Estimates for ideal, clean interfaces

cubic FeNi3(100)/orthorhombic inverse perovskite Sr3SiO(100) was studied in ML-estimated r2SCAN+rVV10 (remark: this method failed a lab check: work of separation), where its work of separation equals 1.32 J/m².

Within ML-estimated r2SCAN+rVV10, ruthenium diboride-structured RuB2(210) covered by Au(111) (remark: this method has passed no lab check, and failed one on pairs that react) is found to have a work of separation of 2.74 J/m².

Within ML-estimated r2SCAN+rVV10, tetragonal ZrAl3(101)/cubic K2O(111) (remark: this method failed a lab check: work of separation) is found to have a work of separation of 0.48 J/m².

Within ML-estimated r2SCAN+rVV10, face-centered cubic Au(110)/orthorhombic FeAl3Si2(001) is found to have a work of separation of 3.42 J/m².

Within ML-estimated r2SCAN+rVV10, rock salt-structured KCl(001) covered by Os(0001) (remark: this method failed a lab check: a work of adhesion's change between two substrates) is found to have a work of separation of 0.43 J/m².

Within ML-estimated r2SCAN+rVV10, tetragonal TiAl3(101)/rhombohedral Ga2O3(01-12) (remark: this method failed a lab check: work of separation) is found to have a work of separation of 2.77 J/m².

face-centered cubic Al(111)/orthorhombic SrCaSn(001) was studied in ML-estimated r2SCAN+rVV10 (remark: this method failed a lab check: work of separation), where its work of separation equals 1.13 J/m².

Within ML-estimated r2SCAN+rVV10, orthorhombic V6Si5(010)/tetragonal Sr4As2O(001) (remark: this method failed a lab check: work of separation) is found to have a work of separation of 1.06 J/m².